Compound; Symmetry; System; Theory; Energy to exchange two nearby atoms [eV]
monoclinic La4SiAs2S; P2/m, no. 10; interchange of one As atom and one Si atom, charge: 0; ML-r2SCAN+rVV10; -0.1
HfZrTi2S2; Pmmm; Ti and Zr on each other's sites, charge: 0; ML-DFT-r2SCAN; 0.4
orthorhombic Mn3Ta2O8; Immm, no. 71; interchange of one Ta atom and one Mn atom, charge: 0; ML-r2SCAN+U; 1.3
orthorhombic VPd2; Immm, no. 71; interchange of one Pd atom and one V atom, charge: 0; ML-DFT-r2SCAN; 0.7
RhGa2; Pnma; Rh and Ga on each other's sites, charge: 0; ML-DFT-r2SCAN; 1.9
orthorhombic Ru4Ga3; Pnma, no. 62; interchange of one Ru atom and one Ga atom, charge: 0; ML-DFT-r2SCAN; 0.6
orthorhombic ZrSe5; Cmcm, no. 63; interchange of one Se atom and one Zr atom, charge: 0; ML-r2SCAN+rVV10; 2.7
BeGeN2; Pna21; Be and Ge on each other's sites, charge: 0; ML-DFT-r2SCAN; 1.6
monoclinic O2CdSe3; Cc, no. 9; interchange of one Cd atom and one O atom, charge: 0; ML-r2SCAN+rVV10; 2.9
orthorhombic Hf3Nb2Hg3P6O29; Fdd2, no. 43; interchange of one Hg atom and one Hf atom, charge: 0; ML-DFT-r2SCAN; 2.1
cubic Cr6Ni16P7; Fm-3m, no. 225; interchange of one Cr atom and one Ni atom, charge: 0; ML-DFT-r2SCAN; 1.0
tetragonal CuAuGe; I-4m2, no. 119; interchange of one Au atom and one Ge atom, charge: 0; ML-DFT-r2SCAN; 0.3
orthorhombic CsLuUS5; Cmcm, no. 63; interchange of one S atom and one Lu atom, charge: 0; ML-DFT-r2SCAN; 4.3
tetragonal AgZn2InTe4; I-42m, no. 121; interchange of one Ag atom and one Zn atom, charge: 0; ML-r2SCAN+rVV10; 0.2
CsCaLaBr6; P-31c; Ca and La on each other's sites, charge: 0; ML-r2SCAN+rVV10; 0.3
rhombohedral Ra2Hf7O16; R-3, no. 148; interchange of one Ra atom and one Hf atom, charge: 0; ML-DFT-r2SCAN; 4.1
tetragonal Y2TiInN; P4/mmm, no. 123; interchange of one Y atom and one In atom, charge: 0; ML-DFT-r2SCAN; 3.7
monoclinic Be2Si3O8; C2/m, no. 12; interchange of one Si atom and one Be atom, charge: 0; ML-DFT-r2SCAN; 2.9
La6ZnCoSnRu2; P-1; La and Co on each other's sites, charge: 0; ML-DFT-r2SCAN; 2.3
rhombohedral GaAl2Ge; R3m, no. 160; interchange of one Al atom and one Ga atom, charge: 0; ML-DFT-r2SCAN; 0.1
Ti5Zn4; P63/mcm; Zn and Ti on each other's sites, charge: 0; ML-DFT-r2SCAN; 0.9
tetragonal Ni2CuZn5; I4/mmm, no. 139; interchange of one Zn atom and one Ni atom, charge: 0; ML-DFT-r2SCAN; 0.2
trigonal MgCrTeO6; P-31c, no. 163; interchange of one O atom and one Te atom, charge: 0; ML-r2SCAN+U; 7.9
monoclinic CaMoRh3; P21/m, no. 11; interchange of one Ca atom and one Mo atom, charge: 0; ML-DFT-r2SCAN; 1.7